A fitted model's guesses for known or invented materials

With ML-r²SCAN+SOC, we obtain for BaUO8Te2 in No. 12 a r2SCAN gap with the coupling of 2.19 eV.
With ML-r²SCAN+U, we obtain for OsFeGdYbO6 in No. 14 a distance to the next conduction band of its spin of 0.00 eV.
Calculations on IrLa4Te2O in No. 10 with ML-r²SCAN+rVV10 yield a Poisson ratio of 0.307.
Calculations on Mg2Pd2YSr in No. 164 with ML-r2SCAN yield an interband ε2 (1 eV) of 27.7.
With ML-r²SCAN+rVV10, we obtain for Tl3LiCs2Cl6 in No. 12 an estimated least direct gap with spin-orbit coupling of 3.62 eV.
With ML-r²SCAN+rVV10, we obtain for amorphous Ni41Te36Zr23 oxynitride with 29% N (remark: a learned potential made the glass) a mean bond length of 2.087 Å.
With ML-r2SCAN, we obtain for K2H7P3O9 in P-1 an electron mass (along c) of 2.9 m_e.
Calculations on CaBaSi in No. 62 (at T = 300 K) with ML-r2SCAN yield a lattice thermal diffusivity of 1.65 mm²/s.
With ML-r2SCAN, we obtain for Sn3NbO6 in P4mm an elastic constant (C33) of 82 GPa.
Calculations on MgYBa in No. 107 with ML-r2SCAN yield a bulk over shear modulus of 1.60.
Calculations on In4GeS8 in F-43m with ML-r²SCAN+rVV10 yield an elastic constant (C11) of 72 GPa.
Calculations on Al3Se2S2 in C2/m with ML-r2SCAN yield a resistivity times mean free path along worst axis of 62 ×10⁻¹⁶ Ω m².
Calculations on ScLu3Fe8 in R3m with ML-r2SCAN yield a resistivity times mean free path along worst axis of 19.4 ×10⁻¹⁶ Ω m².
Calculations on VAgRbCs2SeS4 in No. 11 with ML-r²SCAN+rVV10 yield a Young's modulus of 21.0 GPa.
Calculations on Bi8Sn8ScLa7 in No. 63 with ML-r²SCAN+rVV10 yield a resistivity times mean free path of 26.0 ×10⁻¹⁶ Ω m².
With ML-r²SCAN+rVV10, we obtain for Nb3O2Se3 in I4/mmm a cohesive energy with spin-orbit coupling of 5.79 eV/atom.
With ML-r2SCAN, we obtain for Mn2PdGaN in P4/mmm a bulk over shear modulus of 2.19.
Calculations on RhFeLi2O4 in No. 2 with ML-r2SCAN yield a hole density of states mass of 7.2 m_e.
Calculations on WK2Br6 in No. 87 with ML-r²SCAN+U+rVV10 yield a highest longitudinal phonon frequency at gamma of 234 cm-1.
With ML-r²SCAN with HSE06 band edges, we obtain for P-site O in AlSiP3 in No. 62 (at the chemical potential limit most favorable to the defect) (remark: further charges may be stable) a formation energy with Fermi level at valence band top (charge -1) of 3.54 eV.
Calculations on Ga2Cr5Si in No. 140 with ML-r2SCAN yield a spin polarisation at Fermi level of -1 %.
With ML-r²SCAN+U, we obtain for NiMn2Ti3(AsO4)6 in R3 a hole mass (in the ab plane) of 13.1 m_e.
Calculations on Na2CeS3 in Cmcm with ML-r²SCAN+rVV10 yield an electron mass (along c) of 21.7 m_e.
With ML-r²SCAN with HSE06's shift, we obtain for amorphous Hf58Mg35Al7 oxide (remark: a learned potential made the glass; this method failed a lab check) a refractive index at 633 nm of 1.953.